For comparison, Yb2Nd has an ML-estimated enthalpy of formation ΔH_f of -0.04 eV atom⁻¹.

The room-temperature ML-estimated forbidden gap in AgH$_{0.2}$F$_{0.8}$ is 2.4 eV.

The ML-estimated electron affinity E_A of BeGeP2 at room temperature is 4.44 electron volts.

entry: Rb$_2$SnBr$_{5.49}$Cl$_{0.51}$ | ML-estimated band gap | 2.85 electron volts

<!-- Ag2 Bi10 Hg1 S1 Se16 ML-estimated band-gap energy: 0.72 electron volts -->

Sample: P1 Pd1 (F$\bar{4}$3m). Known ML-estimated thermal conductivity: 34.2 W/m·K.

Sn1 Y3, ML-estimated formation enthalpy: -0.51 eV/at. (RT)

Thanks — so CoGe2 has an ML-estimated thermal expansion coefficient α of 12.6 10⁻⁶/K, right?

Correction: the ML-estimated Young's modulus E of C2 Sc1 Ta1 is 410 GPa.

The ML-estimated direct gap of Cd3 Ga6 Mg1 Te13 takes the value 1.79 electronvolts.

OK so Al3 As1 Cl15 Li3 has an ML-estimated ΔH_f of -1.7 eV per atom.

entry: MgHN$_{0.92}$Li$_{0.08}$ (P6/m) | ML-estimated in-plane lattice constant | 7.63 Å

CaLa2O4 — ML-estimated thermal conductivity: 2.35 W/(m K)

- In$_{0.99}$Bi$_{0.01}$Sb$_{0.99}$P$_{0.01}$: ML-estimated band gap energy ~ 0.26 electronvolts

Short answer: ML-estimated bandgap of CsCl$_{0.99}$I$_{0.01}$ is 8.22 eV.

Property summary for Sr4TaGaO8 (Cmmm): ML-estimated band gap energy, 3.90 electron-volts.